Output of a DFT surrogate:

When GaSmGe2O7(1 0 1) surface (space group P2_1/c, #14) is calculated with ML-r2SCAN meta-GGA (remark: 4f levels left out), the ionisation energy is 7.1 eV.
When InO4P(1 1 0) surface (space group I-4, #82) is calculated with ML-r²SCAN+rVV10, the ionisation energy is 8.4 eV.
When ZnCa2Li2SiAs4(4 0 -1) surface (space group C2/m, #12) is calculated with ML-r2SCAN meta-GGA, the ionisation energy is 3.8 eV.
When the (100) surface of In2Ti2O7 (space group C2/c) is calculated with ML-r²SCAN+U+rVV10, the ionisation energy is 7.6 eV.
We ran ML-r2SCAN meta-GGA on IrLaBaH6Te(1 1 3) surface (space group P2/m, #10) and found that its ionisation energy is 4.8 eV.
When the (010) surface of MgGaON (space group Pca21) is calculated with ML-GGA-PBEsol, the ionisation energy is 4.8 eV.
We ran ML-r2SCAN meta-GGA on the (1 0 5) surface of Fr3Sr2F7 (francium strontium fluoride) (space group I4/mmm, #139) and found that its ionisation energy is 6.1 eV.
When GaZn7Zr3IO18(0001) surface (space group P-6m2, #187) is calculated with ML-GGA-PBEsol, the ionisation energy is 6.8 eV.
We ran ML-r²SCAN+rVV10 on Cd2SiO4(0 1 0) surface (space group Pbam, #55) and found that its ionisation energy is 5.8 eV.
We ran ML-r²SCAN+U on TiLiP2O7(1 0 1) surface (space group P2_1, #4) and found that its ionisation energy is 5.1 eV.
When In2AuNa2O4Cl(0001) surface (space group R-3m, #166) is calculated with ML-r2SCAN meta-GGA, the ionisation energy is 6.1 eV.
When ScSiSbO6(0 1 0) surface (space group Cmmm, #65) is calculated with ML-r2SCAN meta-GGA, the ionisation energy is 8.0 eV.
When BaLi2SiS4(0 0 1) surface (space group I-42m, #121) is calculated with ML-r²SCAN+rVV10, the ionisation energy is 5.4 eV.
We ran ML-r2SCAN meta-GGA on the (1 1 0) surface of Na2Zn2S3 (sodium zinc sulfide) (space group P4_32_12, #96) and found that its ionisation energy is 5.0 eV.
We ran ML-r²SCAN+rVV10 on Ca3Li4Si2N6(0 1 0) surface (space group C2/m, #12) and found that its ionisation energy is 3.0 eV.
We ran ML-r2SCAN meta-GGA on Ga6Cd4O12Te(1 0 0) surface (space group I-43m, #217) and found that its ionisation energy is 6.2 eV.
When CuLaSrSbO6(1 1 0) surface (space group Pc, #7) is calculated with ML-r2SCAN meta-GGA, the ionisation energy is 4.7 eV.
When CuNaKGe4O10(1 0 -1) surface (space group P-1, #2) is calculated with ML-r2SCAN meta-GGA, the ionisation energy is 5.7 eV.
When the (1 0 0) surface of Li2CuVS4 (lithium copper vanadium sulfide) (space group P-42m, #111) is calculated with ML-r2SCAN meta-GGA, the ionisation energy is 4.5 eV.
We ran ML-r2SCAN meta-GGA on GaPSe2S2(0 1 0) surface (space group P2_1/c, #14) and found that its ionisation energy is 6.2 eV.
We ran ML-r2SCAN meta-GGA on the (0 1 0) surface of Cd2ZnBeS4 (cadmium zinc beryllium sulfide) (space group Pc, #7) and found that its ionisation energy is 6.4 eV.
When the (010) surface of PbMo2O8 (space group P2/c) is calculated with ML-r2SCAN meta-GGA, the ionisation energy is 8.7 eV.
We ran ML-r²SCAN+rVV10 on C14H15N3(0 1 1) surface (space group Cc, #9) and found that its ionisation energy is 5.0 eV.
When Pd2I5F(1 0 0) surface (space group I2_13, #199) is calculated with ML-r2SCAN meta-GGA, the ionisation energy is 6.0 eV.
When the (0001) surface of SrCa2V2O8 (strontium calcium vanadium oxide) (space group R-3m, #166) is calculated with ML-r2SCAN meta-GGA, the ionisation energy is 5.2 eV.
When the (20-21) surface of LiBiS2 (lithium bismuth sulfide) (space group P3m1, #156) is calculated with ML-r2SCAN meta-GGA, the ionisation energy is 5.4 eV.
When the (1 0 0) surface of CdGaAlSe4 (cadmium gallium aluminum selenide) (space group I-4, #82) is calculated with ML-r²SCAN+rVV10, the ionisation energy is 6.2 eV.
We ran ML-r2SCAN meta-GGA on the (2 0 1) surface of Rb2Te3 (rubidium telluride) (space group Pnma, #62) and found that its ionisation energy is 3.9 eV.
When the (1 0 0) surface of Ra2MgUO6 (radium magnesium uranium oxide) (space group Fm-3m, #225) is calculated with ML-r2SCAN meta-GGA, the ionisation energy is 3.8 eV.
We ran ML-r²SCAN+rVV10 on the (1 1 0) surface of Na2SrBr4 (sodium strontium bromide) (space group Pnma, #62) and found that its ionisation energy is 6.7 eV.
When the (110) surface of CdAl2SnSb4 (space group I-4) is calculated with ML-r²SCAN+rVV10, the ionisation energy is 4.9 eV.
When Ce2SbS5Br(0 1 0) surface (space group P2_1/c, #14) is calculated with ML-r2SCAN meta-GGA, the ionisation energy is 5.0 eV.